Formula; Method; Remark; Result
cubic CdTe(111)B with a cubic SrS(100) overlayer; ML-r2SCAN+rVV10 with HSE06 band edges; -; valence band offset ΔEv (positive if lower in CdTe) -1.05 eV
tetragonal SnF4(001) with a rhombohedral KDyS2(10-14) overlayer, lattice match 2; ML-r2SCAN+rVV10 with HSE06 band edges; 4f levels left out; valence band offset ΔEv (positive if lower in SnF4) 5.28 eV
orthorhombic Na2S5(110) with a tetragonal InGaP2(112) [zincblende (110)] overlayer; ML-r2SCAN+rVV10 with HSE06 band edges; -; valence band offset ΔEv (positive if lower in Na2S5) 0.74 eV
R-3 La4Ti3O12(0001) on Pnma YF3(101); ML-r2SCAN+rVV10 with HSE06 band edges; -; valence band offset ΔEv (positive if lower in YF3) 3.57 eV
orthorhombic Ca2SnO4(010) with a tetragonal ZnSnAs2(101) overlayer; ML-r2SCAN+rVV10 with HSE06 band edges; -; valence band offset ΔEv (positive if lower in Ca2SnO4) 2.81 eV
rhombohedral Ca2PI(10-14) with a cubic SrCl2(110) overlayer; ML-r2SCAN+rVV10 with HSE06 band edges; -; valence band offset ΔEv (positive if lower in Ca2PI) -3.76 eV
tetragonal CuInSe2(110) with a β-TeO3(10-11) overlayer; ML-r2SCAN+rVV10 with HSE06 band edges; -; valence band offset ΔEv (positive if lower in CuInSe2) -2.57 eV
trigonal CaZn2As2(10-11) with a tetragonal SrO2(001) overlayer; ML-r2SCAN+rVV10 with HSE06 band edges; -; valence band offset ΔEv (positive if lower in CaZn2As2) -2.82 eV